Values estimated by a neural network for materials that may not exist:

According to ML-r²SCAN, TiVRe2 (111) (space group No. 225) has a surface energy γ of 3.57 J m-2.
According to ML-r²SCAN, scandium phosphide (110) (space group No. 225) has a surface energy γ of 1.34 J m-2.
According to ML-r²SCAN, an amorphous SiO2/HfO2 gate stack with 10.9×10¹⁴ cations/cm² in its 50% Mg–50% Lu oxide dipole layer (remark: a learned potential made the glass; this method failed a lab check; the HfO2 is largely crystalline) has a change in threshold voltage of -0.283 V.
At the ML-r²SCAN level, a crystalline RhTa/a-Al2O3 stack, with 4.5 O/nm² at the interface (remark: a learned potential made the glass) shows an unrelaxed W_sep of 2.64 J m-2.
According to ML-r²SCAN, amorphous Sc0.48Ge0.38Ta0.14O1.052N0.518 (remark: a learned potential made the glass) has a formation energy per atom of -2.27 eV atom⁻¹.
At the ML-r²SCAN+rVV10 level, amorphous Mg36Si26La22Y16 oxide (remark: a learned potential made the glass) shows a material density of 4.29 g/cm³.
At the ML-r²SCAN level, TaRu2Zn (space group No. 225) shows an enthalpy of formation of -0.37 eV atom⁻¹.
According to ML-r²SCAN+rVV10, amorphous 78TiO2·22PbO (remark: a learned potential made the glass) has a material density of 5.20 g/cm³.
At the ML-r²SCAN+rVV10 with HSE06 band edges level, RuAl(110) on SnO2(101) (rutile structure) shows a φBn of -0.13 eV.
At the ML-r²SCAN+rVV10 level, amorphous 42.9Ta2O5·35.7B2O3·21.4TiO2 (remark: a learned potential made the glass) shows an E of 75 GPa.
At the ML-r²SCAN level, amorphous 79.5SiO2·10.8La2O3·9.6Ta2O5 (remark: a learned potential made the glass) shows an estimated Eg including tail states of 4.17 eV.
At the ML-RPBE level, Zr2BeAl3 (10-11) (space group No. 166) shows an E_ads of CO (RPBE) of -1.77 eV.
At the ML-r²SCAN+rVV10 level, amorphous B (mass density 3.464 g cm⁻³) (remark: a learned potential made the glass) shows a formation energy per atom of 0.29 eV atom⁻¹.
At the ML-r²SCAN+rVV10 level, Zn2YNbN4 (010) (space group No. 31) shows a surface energy γ of 1.13 J m-2.
At the ML-r²SCAN level, SrMg2Ag2AsH5 (space group No. 8) shows a CBM effective mass of 0.38 m_0.
According to an ML model of a dielectric-dependent hybrid + SOC, β-Al1.25In0.5Ga0.25O3/β-Al1.5In0.5O3 on β-Ga2O3(010) (remark: this method failed a lab check) has a valence-band edge of β-Al1.25In0.5Ga0.25O3 above that of β-Al1.5In0.5O3 of 0.08 eV.
According to ML-r²SCAN, a SbTl/a-Al2O3 stack (remark: a learned potential made the glass) has an unrelaxed W_sep of 0.27 J m-2.
According to ML-RPBE, Ir3Te2Bi6 (10-11) (space group No. 148) has an E_ads of NH2 (RPBE) of 0.30 eV.
According to ML-r²SCAN+rVV10, Gd4GaSbS9 (space group No. 41) (remark: without LO-TO splitting) has a highest optical phonon frequency at Γ of 389 1/cm.
According to ML-r²SCAN, LuHfIr2 (space group No. 123) has a bare plasma frequency ωpl of 5.55 eV.
According to an ML model of a dielectric-dependent hybrid + SOC, the NaNbO3/K0.5Na0.5TaO3 heterojunction (substrate: NaNbO3(001)) (remark: this method failed a lab check) has a conduction-band edge of K0.5Na0.5TaO3 above that of NaNbO3 of 0.47 eV.
At the ML-HSE level, Sr6C32F7 (space group No. 146) shows an estimated energy gap of 0.00 eV.
According to ML-r²SCAN, CuAl2Sn2P5 (201) (space group No. 5) has an ionisation energy of 5.24 eV.
At the ML-revTPSS level, MgIr2 (space group P63/mmc) shows an enthalpy of formation of -0.26 eV atom⁻¹.